formula & functional & electron barrier height [eV] \\
\hline
Y$_{2}$SiO$_{5}$($\bar{1}$11) covered by Ni(111) & ML-r2SCAN+rVV10 with HSE06 band edges & 3.06 \\
KCl(110) covered by Pd(111) & ML-r2SCAN+rVV10 with HSE06 band edges & 3.06 \\